- trigonal Ca<sub>2</sub>Cd<sub>2</sub>Si<sub>4</sub>Se<sub>9</sub>S [P3<sub>2</sub>, trigonal]: ML-r²SCAN+rVV10 vibrational free energy at 200 K 7.9 meV atom⁻¹